BaTm$_{2}$S$_{4}$ in No. 62 | ML-r²SCAN shifted to the HSE06 gap | optical anisotropy Δn (589 nm): 0.048
Li$_{2}$PdCr$_{2}$O$_{8}$ in No. 2 | ML-r²SCAN shifted to the HSE06 gap | optical anisotropy Δn (589 nm): 0.32
Rb$_{2}$Gd$_{2}$ScTl$_{2}$RhO$_{8}$ in No. 10 | ML-r²SCAN+rVV10 shifted to the HSE06 gap | optical anisotropy Δn (589 nm): 0.189
Ge$_{8}$H$_{8}$Br$_{2}$N$_{2}$OSTe in No. 2 | ML-r²SCAN+rVV10 shifted to the HSE06 gap | optical anisotropy Δn (589 nm): 0.43